Surrogate-model predictions (not first-principles results):

formula; space group; functional; remark; result
FeCoAl₃; P2/m; ML-DFT (r2SCAN); -; E_form -0.32 eV atom⁻¹
Ca2Au3Pt2; C2/m; ML-DFT (r2SCAN); -; estimated electronic band gap 0.00 eV
LuGe₇HRu₇Se₈; P2₁/c; ML-r2SCAN+rVV10; -; estimated electronic band gap 0.54 eV
amorphous SiO₂/HfO₂ with a mixed-oxide dipole layer (50% Rb, 50% Sc, 3.6×10¹⁴ cations/cm²); -; ML-DFT (r2SCAN); "a learned potential made the glass; this method failed a lab check; the HfO2 is largely crystalline"; ΔVt -1.138 V